Surrogate-model predictions (not simulated directly).

[ML-HSE] Na₂Pt₃O₈ (P3̄m1): estimated band gap = 0.00 eV
[ML-r2SCAN with HSE06 band edges] copper gallium oxide (I4̄2d), point defect Oᵢ (remark: further charges may be stable): transition level above valence band (0/-1) = 0.81 eV
[ML-r²SCAN] Mg₃Hf/amorphous Al₂O₃, with 2 O/nm² at the interface (remark: a learned potential made the glass): unrelaxed work of separation = 2.27 J/m²
[ML-r²SCAN] V4MoMn3 (P4/mmm): plasma frequency = 3.78 eV
[ML-r2SCAN+U] SrSnAlF6 (P4/mcc), (111) surface, from the bulk band edges: ionization energy = 5.53 eV
[ML-r2SCAN+U+rVV10] K₄PuIn₂RuBr₁₂ (P1̄), at 300 K: isotopically pure lattice thermal conductivity = 0.33 W/(m K)
[ML-r2SCAN+rVV10 with HSE06 band edges] Fe(110)/single-layer GaTe contact (remark: this method failed a lab check): electron barrier = 0.63 eV
[ML-r2SCAN+rVV10] amorphous C₅₄H₁₀Si₃₆ (mass density 2.538 g cm⁻³) (remark: a learned potential made the glass): formation energy = 0.28 eV/atom